Estimates for ideal, clean interfaces

Crystal & Method & Remark & Work of separation [J m-2] \\
\hline
P3$_1$21 GeO$_2$(10$\bar{1}$0) covered by P2$_1$/c LaTaO$_4$(001) & surrogate r2SCAN+rVV10 & - & 1.96 \\
C2/m Ga$_2$O$_3$(100) covered by I4/mcm Ta$_2$Ni(101) & surrogate r2SCAN+rVV10 & this method failed a lab check: work of separation & 1.9 \\
Pmn2$_1$ Cu$_2$HgSiSe$_4$(010) covered by P6$_3$/mmc Ru(10$\bar{1}$1) & surrogate r2SCAN+rVV10 & this method failed a lab check: work of separation & 2.14 \\
P4/mmm PdHg(111) covered by Pm$\bar{3}$m HoMg(100) & surrogate r2SCAN+rVV10 & - & 3.36 \\
P$\bar{3}$1m InSiTe$_3$(0001) covered by P4/mbm Nb$_3$Si$_2$(110) & surrogate r2SCAN+rVV10 & this method failed a lab check: work of separation & 1.66 \\
P6$_3$mc MoN(10$\bar{1}$1) covered by Cmcm VB(010) & surrogate r2SCAN+rVV10 & - & 4.95 \\
P21/c Sr2B2O5(001) on Pnma YScO3(100) & surrogate r2SCAN+rVV10 & - & 1.41 \\
Pm-3m Ni3Si(100) on I-43d Th3P4(110) & surrogate r2SCAN+rVV10 & this method failed a lab check: work of separation & 3.57 \\
P$\bar{3}$1m Li$_2$ZrF$_6$(10$\bar{1}$1) covered by Fm$\bar{3}$m Ni(111) & surrogate r2SCAN+rVV10 & this method failed a lab check: work of separation & 0.37 \\
R$\bar{3}$ ZnSnF$_6$(01$\bar{1}$2) covered by F$\bar{4}$3m SiGe(110) & surrogate r2SCAN+rVV10 & - & 0.7 \\
Re(0001) on SrF2(110) (fluorite structure) & surrogate r2SCAN+rVV10 & this method failed a lab check: a work of adhesion's change between two substrates & 0.43 \\
P6/mmm ThNi$_2$(0001) covered by Fm$\bar{3}$m Au(100) & surrogate r2SCAN+rVV10 & - & 3.24 \\
Fm-3m RbI(110) on I41/a CaMoO4(112) & surrogate r2SCAN+rVV10 & - & 0.51 \\
CuAu(101)/ReB$_2$(10$\bar{1}$0) stack & surrogate r2SCAN+rVV10 & this method has passed no lab check, and failed one on pairs that react & 3.34 \\
I4/mcm Co2B(101) on R-3m SrNiF6(10-10) & surrogate r2SCAN+rVV10 & this method failed a lab check: work of separation & 1.59 \\
Fm$\bar{3}$m LaSb(100) covered by Fm$\bar{3}$m LaBi(100) & surrogate r2SCAN+rVV10 & - & 1.25 \\
P4/mbm YB$_4$(100) covered by Pm$\bar{3}$m MgAu(111) & surrogate r2SCAN+rVV10 & - & 2.2 \\
P6$_3$/mmc CrSb(0001) covered by C2 Ni$_5$Ge$_3$(110) & surrogate r2SCAN+rVV10 & - & 2.56 \\
Fd$\bar{3}$m LaMg$_2$(110) covered by Fm$\bar{3}$m Cu(111) & surrogate r2SCAN+rVV10 & - & 2.45 \\
Au(111)/Ta$_2$Si(101) stack & surrogate r2SCAN+rVV10 & this method has passed no lab check, and failed one on pairs that react & 2.99 \\
P4$_2$/n Hf$_3$Ge(100) covered by Pm$\bar{3}$m LaZn(110) & surrogate r2SCAN+rVV10 & - & 2.68 \\
P$\bar{4}$m2 InGaSb$_2$(100) [zincblende (110)] covered by Pm$\bar{3}$m TbHg(110) & surrogate r2SCAN+rVV10 & this method failed a lab check: work of separation & 1.6 \\
Pm$\bar{3}$m CuAu$_3$(111) covered by Pm$\bar{3}$m ScPt$_3$(111) & surrogate r2SCAN+rVV10 & - & 3.45 \\
Pm$\bar{3}$m RuAl(110) covered by P4$_2$/n Hf$_3$Ge(100) & surrogate r2SCAN+rVV10 & - & 3.98 \\